Estimates, from a fitted model

Columns: ML-estimated shear modulus G [GPa]; ML-estimated volume per atom [Å³]; ML-estimated total thermal conductivity [W/(m K)]; ML-estimated Debye temperature Θ_D [K]
CoAlNi₄ (space group P6/mmm) 80 11.37 49.4 456
In₆Zn₂GeO₁₃ 59 12.27 4.68 415
Sn₂NiSr₃ 21.0 31.0 1.17 214
HfV2O6 85 10.81 4.08 505
Ba₀.₅₅Y₀.₄₅ 8.7 47.1 3.17 137
AlFe₂Te₂ 21.2 20.7 3.69 217
ordered TiGe₀.₅Si₀.₅ (space group P6₃/mmc) 82 15.59 18.0 524
Zn₆BaGe₇ 36.0 19.59 13.7 297
ZnSrK₂Sb₂ 15.7 33.3 0.88 205
Cd₂MnC 41.4 15.80 14.4 278
Mn2CoNi 74 12.41 42.4 427
CoYb₂Ge₂ 41.8 19.26 2.61 249
Al₃Zr₃O 87 16.72 7.0 443
LaTe₂C 20.4 27.4 2.27 192
Mg₂CeGe₂ (space group P4/mmm) 39.9 22.1 2.48 315
DySi₂Pd₂ 56 16.73 32.6 328
Cu₂Ga₀.₀₂Ge₀.₉₈Se₃ 22.8 21.7 1.65 245